# Surrogate-model predictions for materials that may not exist (not first-principles results)

Q: What does ML-r2SCAN give for a dilute Ni impurity in platinum?
A: The heat of solution from its element is -0.39 eV.

Q: What does ML-r2SCAN+U give for ZnNiMo4O14 [P2] (remark: without LO-TO splitting)?
A: The top optical phonon is 966 cm⁻¹.